Predictions of a model fitted to DFT (not first-principles results).

ML-r2SCAN+rVV10 with HSE06 band edges run on film of P-3m1 magnesium iodide (0001) on P4/nmm lanthanum oxyfluoride (001) finished: valence-band edge of MgI2 above that of LaOF = 0.0 eV
ML-r²SCAN run on L21 Pd2MnIn finished: elastic shear modulus = 31 GPa